Surrogate-model predictions

ZnTe(110)/BeS(110) was studied in ML-predicted r²SCAN+rVV10, where its interface separation energy equals 0.17 J/m^2.
Within ML-predicted r²SCAN+rVV10, MoP(101̄0)/Sm₂O₂S(0001) (remark: this method failed a lab check: work of separation) is found to have an interface separation energy of 0.97 J/m^2.
ZrB₁₂(100)/CaSb₂O₆(101̄2) was studied in ML-predicted r²SCAN+rVV10 (remark: this method failed a lab check: work of separation), where its interface separation energy equals 1.97 J/m^2.
Within ML-predicted r²SCAN+rVV10, a film of Sr(001) on OsB₂(110) (remark: this method has passed no lab check, and failed one on pairs that react) is found to have a work of interfacial separation per unit area of 2.06 J/m^2.
Within ML-predicted r²SCAN+rVV10, P4/mbm Mo3B2(201) on F-43m CdS(100) (remark: this method failed a lab check: work of separation) is found to have an interface separation energy of 2.31 J/m^2.
NaCl(100)/Ag₂ZnSiO₄(010) was studied in ML-predicted r²SCAN+rVV10, where its interface separation energy equals 0.56 J/m^2.
a film of Cr(110) on NaCl(110) was studied in ML-predicted r²SCAN+rVV10 (remark: this method failed a lab check: a work of adhesion's change between two substrates), where its work of interfacial separation per unit area equals 0.73 J/m^2.
TiN(001) on Mo2N(101) (anti-anatase structure) was studied in ML-predicted r²SCAN+rVV10 (remark: this method has passed no lab check, and failed one on pairs that react), where its work of interfacial separation per unit area equals 2.84 J/m^2.
Mo₂GaC(0001)/Cr₃C(010) was studied in ML-predicted r²SCAN+rVV10, where its interface separation energy equals 6.42 J/m^2.
Within ML-predicted r²SCAN+rVV10, TiIr₃(110)/BaAu₂P₄(001) (remark: this method failed a lab check: work of separation) is found to have an interface separation energy of 3.53 J/m^2.
Within ML-predicted r²SCAN+rVV10, Fe₃C(110)/VRh₃(111) is found to have an interface separation energy of 4.6 J/m^2.
Within ML-predicted r²SCAN+rVV10, trigonal SiO₂(101̄1)/AlAsO₄(011̄2) is found to have an interface separation energy of 3.09 J/m^2.
Within ML-predicted r²SCAN+rVV10, Im-3m Fe(100) on F-43m CdS(110) (remark: this method failed a lab check: work of separation) is found to have an interface separation energy of 1.51 J/m^2.
Pm-3m NiAl(110) on Fm-3m Ag(111) was studied in ML-predicted r²SCAN+rVV10, where its interface separation energy equals 2.37 J/m^2.
Within ML-predicted r²SCAN+rVV10, a film of Li(110) on SrF₂(110) (remark: this method failed a lab check: a work of adhesion's change between two substrates) is found to have a work of interfacial separation per unit area of 0.66 J/m^2.
Within ML-predicted r²SCAN+rVV10, Mo(110)/LaSb(100) is found to have an interface separation energy of 2.23 J/m^2.
Ni₃Ge(110)/TiAl₃(001) was studied in ML-predicted r²SCAN+rVV10, where its interface separation energy equals 4.69 J/m^2.
Within ML-predicted r²SCAN+rVV10, Zr(101̄1)/NiSi(111) is found to have an interface separation energy of 4.85 J/m^2.
Within ML-predicted r²SCAN+rVV10, Fd-3m YRh2(100) on Cmcm YGe(001) is found to have an interface separation energy of 2.86 J/m^2.
TaB₂(101̄1)/RbI(110) was studied in ML-predicted r²SCAN+rVV10 (remark: this method failed a lab check: work of separation), where its interface separation energy equals 0.46 J/m^2.
CaSO₄(001)/InSiTe₃(0001) was studied in ML-predicted r²SCAN+rVV10, where its interface separation energy equals 0.23 J/m^2.
Within ML-predicted r²SCAN+rVV10, Pm-3m YMg(100) on Fd-3m La2Sn2O7(100) (remark: this method failed a lab check: work of separation) is found to have an interface separation energy of 3.65 J/m^2.
Within ML-predicted r²SCAN+rVV10, PaIr₃(100)/TaNi₂(001) is found to have an interface separation energy of 4.85 J/m^2.
Within ML-predicted r²SCAN+rVV10, HfMo₂(100)/CoGe(100) is found to have an interface separation energy of 4.79 J/m^2.